Properties predicted by machine learning for materials that may not exist.

| Compound | Symmetry | System | Functional | Remark | Formation energy (EF = Eg/2) [eV] |
|---|---|---|---|---|---|
| CsDyS₄ | No. 125 | point defect Ge_S, at the defect's most favorable μ limit | ML-r2SCAN+rVV10 with HSE06 band edges | further charges may be stable | 2.92 |